the Pb(111)/ML MoSe2 contact was studied in ML-r2SCAN+rVV10 with HSE06 band edges (remark: this method failed a lab check), where its electron barrier equals 0.48 eV.
Within ML-r2SCAN+rVV10 with HSE06 band edges, the Ni(100)/ML MoTe2 contact (remark: this method failed a lab check) is found to have an electron barrier of 0.71 eV.
the Cu(111)/ML ZrS2 contact was studied in ML-r2SCAN+rVV10 with HSE06 band edges (remark: this method failed a lab check), where its electron barrier equals 0.33 eV.
the Sn(101)/ML TiS3 contact was studied in ML-r2SCAN+rVV10 with HSE06 band edges (remark: this method failed a lab check), where its electron barrier equals 0.22 eV.
the Cu(110)/ML phosphorene contact was studied in ML-r2SCAN+rVV10 with HSE06 band edges (remark: this method failed a lab check), where its electron barrier equals 0.44 eV.
the As(0001)/ML SnS2 contact was studied in ML-r2SCAN+rVV10 with HSE06 band edges (remark: this method failed a lab check), where its electron barrier equals 0.20 eV.
monolayer WSSe (Se side down) on Hf(0001) was studied in ML-r2SCAN+rVV10 with HSE06 band edges (remark: this method failed a lab check), where its electron barrier equals 0.75 eV.
monolayer HfSe2 on IrTe2 was studied in ML-r2SCAN+rVV10 with HSE06 band edges (remark: this method failed a lab check), where its electron barrier equals 0.30 eV.